Estimated by a model fitted to DFT

1. La2Hf2O7 (110) (Fd-3m)/LiO (11-20) (P63/mmc): surrogate r²SCAN+rVV10 separation work 1 J/m^2
2. Ti3AlC (100) (Pm-3m)/PtAs2 (100) (Pa-3): surrogate r²SCAN+rVV10 (remark: this method failed a lab check: work of separation) separation work 2.74 J/m^2